Please note that all values here are machine-learned estimates of the indicated method's results, not actual calculations or measurements. Some random noise has been added.

For IrO2(100) (rutile structure) coated with Pt(001), with N at 0.82 monolayer coverage at the boundary (remark: this method has passed no lab check, and failed one on pairs that react), the relaxed work of separation expected from ML-predicted r2SCAN+rVV10 is 0.43 J/m2.
Entry for the vacancy-centred As4V cluster in germanium after capturing an interstitial Pd atom: ML-predicted HSE06 trap binding energy (last interstitial only, all species neutral, positive if trapped) = 2.4 eV.
The ML-predicted HSE06 number for the cumulative binding energy of the Ga3InV complex in Si (remark: all defects neutral) is about 5.7 eV.
In this work, the binding energy for an interstitial Na atom adjacent to S at a site normally held by Ge in SiGe, ordered as zinc blende (the real alloy is random) (remark: all defects neutral) at the ML-predicted HSE06 level is about 0.8 eV.
For a system consisting of an interstitial Li atom bound to the dopant-decorated vacancy SeV in Ge, the ML-predicted HSE06 interstitial detachment energy (cost of moving the added interstitial far from the cluster, all species neutral) is 1.7 eV.
For a single Na interstitial in the first coordination shell of a single S interstitial in zinc-blende ZnS, we find the ML-predicted HSE06 pair binding strength (energy by which the neutral pair lies below its separate neutral constituents) to be 2.31 eV.
ML-predicted HSE06 puts the binding energy (separated minus paired, all defects neutral) for a single H interstitial as a nearest neighbour of the Si-on-Ga substitution in In0.5Ga0.5As, with In and Ga in alternate (001) planes (the real alloy is mostly random) at about 0.51 eV.
ML-predicted r2SCAN puts the segregation energy per atom (most stable interface position minus a position inside the semiconductor) for an interface between Re (hcp) and SiGe(001) containing the P_Si substitutional defect (remark: an idealized interface) at -1.55 eV.
With ML-predicted r2SCAN, the segregation energy (final minus initial energy as the dopant leaves the semiconductor interior for the best interface site) for interstitial Pt located at the Si(111)/TaNi2 boundary (remark: an idealized interface) is -1.9 eV.
The ML-predicted HSE06 prediction for the pair dissociation energy (energy needed to split the neutral pair into isolated neutral defects) of the C_Si substitutional defect paired with a single Si vacancy at nearest-neighbour distance in SiGe (F-43m) is about -0.01 eV.
Here the relaxed work of separation for an overlayer of Cu(111) on rutile-type RuO2(100) with 0.55 ML of F at the buried interface (remark: this method has passed no lab check, and failed one on pairs that react) is given by ML-predicted r2SCAN+rVV10 as 1.23 J/m².
With ML-predicted HSE06, the complex binding energy (sum of the two neutral formation energies minus that of the neutral pair) for an extra Co atom on the monolayer and a single Zn adatom on neighbouring sites in monolayer MoTe2 is about 2.1 eV.
ML-predicted r2SCAN predicts the relaxed film-substrate work of separation for the Cu(001)/Sr-ended cubic perovskite-type SrMoO3(001) boundary decorated with B at a dose of 2.5e14 cm^-2 (remark: not checked against measurements) to be 1.6 J/m².
If ML-predicted r2SCAN is used for In at a site normally held by Ge at the buried interface of Au-covered Ge(111) (remark: an idealized interface), the resulting segregation energy (energy change on moving the dopant from inside the semiconductor to its most stable interface site) is -0.33 eV.
Question: For a single S interstitial immediately neighbouring interstitial Pt in WSe2 (P63/mmc), what is the neutral-pair binding energy in ML-predicted HSE06? Answer: about 0.65 eV.
The entry for Ge on the Si sublattice sitting between the amorphous AlO1.29N0.14 film and the Si(001) surface (remark: an idealized interface; a learned potential made the glass) records the ML-predicted r2SCAN bulk-to-interface transfer energy (dopant energy at the best interface site minus that in the semiconductor) as -0.1 eV.
In this work, the segregation energy (dopant energy at the best interface site minus that inside the semiconductor) for one Sb atom in place of a host Si atom at the boundary between Si(110) and a film of TiN (remark: an idealized interface) at the ML-predicted r2SCAN level is about -1.61 eV.
